Crystal	Space group	Case	Method	Remark	Result
SiC(110) [F-43m] covered by chalcopyrite MgGeP2(110)	-	-	ML-r²SCAN+rVV10	this method failed a lab check	work of separation (WoS) 2.21 J/m2
1L PbI2/ZrSiSe interface	-	-	ML-r²SCAN+rVV10 with HSE06 band edges	this method failed a lab check	Schottky barrier to the conduction band 0.70 eV
GeS2	P-3m1	-	ML-r²SCAN+rVV10	-	average linear thermal expansivity at T = 300 K 13.2 10⁻⁶/K
amorphous Se-Sb-Sn (19 at.% Sb and 6 at.% Sn, balance Se)	-	-	ML-DFT-r2SCAN	a learned potential made the glass	static k value 18.3
strontium molybdate	No. 88	migration of the strontium interstitial, ion charge: 2, path: the easiest	ML-r²SCAN on a learned potential's paths	-	migration energy barrier 0.39 eV
BO	R-3m	B and O on each other's sites, charge: 0	ML-r²SCAN+rVV10	-	energy required to interchange two atoms on nearby lattice sites 6.71 eV
GeSiTe3	P21/c	-	ML-DFT-HSE06	-	estimated electronic band gap 1.49 eV
MgThO2(OH)2 (001)	No. 14	-	ML-r²SCAN+rVV10	-	ionization potential 5.39 eV